Surrogate-model predictions

We ran estimated r2SCAN+rVV10 on Ir(111)/SrNbO3(010) and found that its work of separation is 3.18 J/m². When Pm-3m FeRh(110) on Fddd Sc2S3(001) is calculated with estimated r2SCAN+rVV10 (remark: this method failed a lab check: work of separation), the work of separation is 1.64 J/m². When the Cd(0001)/rock salt-structured VN(001) interface is calculated with estimated r2SCAN+rVV10 (remark: this method has passed no lab check, and failed one on pairs that react), the work of separation is 0.91 J/m². We ran estimated r2SCAN+rVV10 on As2Te3(100)/CaS(100) and found that its work of separation is 0.27 J/m². We ran estimated r2SCAN+rVV10 on YCu5(0001)/GaSb(100) (remark: this method failed a lab check: work of separation) and found that its work of separation is 2.03 J/m². We ran estimated r2SCAN+rVV10 on TiO2(100) (P42/mnm)/NaScO2(10-11) and found that its work of separation is 0.77 J/m². When Pm-3m PrMg(100) on R-3m PtCoO2(01-12) is calculated with estimated r2SCAN+rVV10, the work of separation is 3.57 J/m². When LaCuO2(01-12)/CuGaS2(110) is calculated with estimated r2SCAN+rVV10, the work of separation is 0.61 J/m². When VTc(100)/MoN(10-11) is calculated with estimated r2SCAN+rVV10, the work of separation is 5.13 J/m². We ran estimated r2SCAN+rVV10 on PdTe(10-10)/Zr5Si3(10-10) and found that its work of separation is 2.56 J/m². When Ta2AlC(0001)/MgPd(111) is calculated with estimated r2SCAN+rVV10, the work of separation is 3.83 J/m². When Fm-3m TiN(100) on I-4m2 KGa3(112) is calculated with estimated r2SCAN+rVV10 (remark: this method failed a lab check: work of separation), the work of separation is 0.96 J/m². We ran estimated r2SCAN+rVV10 on Pa(110)/YB12(111) and found that its work of separation is 6.41 J/m². When Cu2ZnSnS4(100)/InGaP2(001) [zincblende (100)] is calculated with estimated r2SCAN+rVV10, the work of separation is 1.15 J/m². We ran estimated r2SCAN+rVV10 on Zr3Te(100)/α-W(100) and found that its work of separation is 4.51 J/m². We ran estimated r2SCAN+rVV10 on Cmcm TiSi2(001) on F-43m InP(110) (remark: this method failed a lab check: work of separation) and found that its work of separation is 1.22 J/m². We ran estimated r2SCAN+rVV10 on P4/mmm FePt(001) on R-3 La4Ti3O12(10-14) (remark: this method failed a lab check: work of separation) and found that its work of separation is 1.35 J/m². We ran estimated r2SCAN+rVV10 on Ag(111)/ScNi2(100) and found that its work of separation is 2.68 J/m². When Cu(110)/ZrB12(100) is calculated with estimated r2SCAN+rVV10, the work of separation is 3.35 J/m². We ran estimated r2SCAN+rVV10 on NbRh3(100)/Al(100) and found that its work of separation is 5.99 J/m². When ZnSe(100)/KMnF3(100) is calculated with estimated r2SCAN+rVV10, the work of separation is 0.86 J/m². When FeNi3(100)/BiSe2(100) is calculated with estimated r2SCAN+rVV10 (remark: this method failed a lab check: work of separation), the work of separation is 2.69 J/m². When the Sn(100)/B-ended aluminium diboride-structured TiB2(0001) interface is calculated with estimated r2SCAN+rVV10 (remark: this method has passed no lab check, and failed one on pairs that react), the work of separation is 2.24 J/m². We ran estimated r2SCAN+rVV10 on P213 RhSi(110) on Fm-3m YPo(100) and found that its work of separation is 2.07 J/m². When NiAl(111)/ZrC(100) is calculated with estimated r2SCAN+rVV10, the work of separation is 3.17 J/m². When ZrRu(100)/Ge3N4(10-10) is calculated with estimated r2SCAN+rVV10 (remark: this method failed a lab check: work of separation), the work of separation is 4.15 J/m². When P-6m2 TaN(10-10) on Fm-3m HfC(100) is calculated with estimated r2SCAN+rVV10, the work of separation is 1.27 J/m². We ran estimated r2SCAN+rVV10 on HfTe3(001)/YGe3(010) and found that its work of separation is 1.71 J/m². We ran estimated r2SCAN+rVV10 on CuAl(001)/TiCoSb(110) (remark: this method failed a lab check: work of separation) and found that its work of separation is 2.53 J/m². We ran estimated r2SCAN+rVV10 on P4/nmm NdSF(001) on C2/m In2Si2O7(110) and found that its work of separation is 0.98 J/m². We ran estimated r2SCAN+rVV10 on Bi(0001)/CoCr2O4(111) (remark: this method failed a lab check: work of separation) and found that its work of separation is 0.68 J/m². When tetragonal MoO2(101)/Sr3V2O8(01-12) is calculated with estimated r2SCAN+rVV10 (remark: this method failed a lab check: work of separation), the work of separation is 1.16 J/m².